Compound	Symmetry	System	Method	Ionization energy [eV]
AlGaTe3	Cmmm	(201) surface, from the bulk band edges	ML-r2SCAN+rVV10	5.3